At the ML-r²SCAN level, hexagonal Al₃Cu₉Ge in P6₃/m shows a K0 of 145 GPa. At the ML-r²SCAN+rVV10 level, Cr(110) deposited on Pd₂Si(101̄1) (remark: this method failed a lab check) shows a work of separation of 3.33 J/m^2. At the ML-r²SCAN level, tetragonal Ga₂Ni₂Sr in P4/nmm shows a plasma frequency of 4.47 eV. According to ML-r²SCAN, monoclinic Ag₅Au₃Bi₂F₂₆Pd₃ in P2₁/c has an average lattice thermal conductivity κL at 300 K without isotope scattering (Boltzmann transport equation, r2SCAN) of 0.66 W/m·K.